# Surrogate-model predictions for known or invented materials (not calculations)

ML-r2SCAN+rVV10 run on a-Bi2O3-BaO (26.1 mol% BaO, balance Bi2O3) (remark: a learned potential made the glass) finished: formation energy = -1.47 eV/atom
ML-r2SCAN+rVV10 run on amorphous Sn46Mo19W17Ti18 oxide (remark: a learned potential made the glass) finished: formation energy = -2.19 eV/atom
ML-r2SCAN+rVV10 run on a-Si0.58H0.42 (density 2.156 g/cm³) (remark: a learned potential made the glass) finished: formation energy = 0.22 eV/atom
ML-r2SCAN+rVV10 run on amorphous ZnO/PbO-doped SiO2 (12 mol% ZnO and 7 mol% PbO) (remark: a learned potential made the glass) finished: formation energy = -2.77 eV/atom
ML-r2SCAN+rVV10 run on a-La2O3-HfO2-Al2O3-SiO2 (molar ratio 25.2:33.6:14.7:26.6) (remark: a learned potential made the glass) finished: formation energy = -3.53 eV/atom
ML-r2SCAN+rVV10 run on a-S76Ge24 (remark: a learned potential made the glass) finished: formation energy = -0.18 eV/atom
ML-r²SCAN run on Fe72Nb13B10Si5 metallic glass (remark: a learned potential made the glass) finished: formation energy = 0.04 eV/atom
ML-r2SCAN+rVV10 run on a-Ta2O5-TiO2-Ga2O3-Nb2O5 (molar ratio 61.9:23:8.8:6.2) (remark: a learned potential made the glass) finished: formation energy = -2.96 eV/atom
ML-r2SCAN+rVV10 run on a-Al2O3-SrO-La2O3-BaO (molar ratio 37.3:35.8:11.9:14.9) (remark: a learned potential made the glass) finished: formation energy = -3.32 eV/atom
ML-r2SCAN+rVV10 run on a-Se44As40Ti9Sb7 (remark: a learned potential made the glass) finished: formation energy = -0.20 eV/atom
ML-r²SCAN run on Fe72Zr15Co7Si6 metallic glass (remark: a learned potential made the glass) finished: formation energy = -0.01 eV/atom
ML-r2SCAN+rVV10 run on a-Se41Te26Mo22Hf11 (remark: a learned potential made the glass) finished: formation energy = -0.56 eV/atom
ML-r2SCAN+rVV10 run on a-Si0.6C0.16N0.1H0.14 (density 2.000 g/cm³) (remark: a learned potential made the glass) finished: formation energy = 0.09 eV/atom
ML-r2SCAN+rVV10 run on amorphous N31H23Si26Mn20 at 2.621 g/cm³ (remark: a learned potential made the glass) finished: formation energy = -0.54 eV/atom
ML-r2SCAN+rVV10 run on amorphous W68N20H12 at 2.640 g/cm³ (remark: a learned potential made the glass) finished: formation energy = 0.32 eV/atom
ML-r2SCAN+rVV10 run on Y80B17C3 metallic glass (density 2.479 g/cm³) (remark: a learned potential made the glass) finished: formation energy = 0.07 eV/atom
ML-r2SCAN+rVV10 run on amorphous Cr89Ti11 oxynitride with 17% N (remark: a learned potential made the glass) finished: formation energy = -2.10 eV/atom
ML-r2SCAN+rVV10 run on a-Si0.6Sr0.4O0.73N0.58 (remark: a learned potential made the glass) finished: formation energy = -2.30 eV/atom
ML-r²SCAN run on amorphous Zr45N55 (remark: a learned potential made the glass) finished: formation energy = -1.72 eV/atom
ML-r2SCAN+rVV10 run on a-Si0.8Zn0.2O0.49N0.87 (remark: a learned potential made the glass) finished: formation energy = -1.54 eV/atom
ML-r2SCAN+rVV10 run on amorphous As49Si31In20 (remark: a learned potential made the glass) finished: formation energy = -0.12 eV/atom
ML-r2SCAN+rVV10 run on a-Zr0.77Al0.23O0.81N0.72 (remark: a learned potential made the glass) finished: formation energy = -2.58 eV/atom
ML-r2SCAN+rVV10 run on a-Si0.49Al0.35B0.16O1.02N0.48 (remark: a learned potential made the glass) finished: formation energy = -2.30 eV/atom
ML-r2SCAN+rVV10 run on amorphous Hf47Al29Zr21Y3 oxynitride with 54% N (remark: a learned potential made the glass) finished: formation energy = -2.47 eV/atom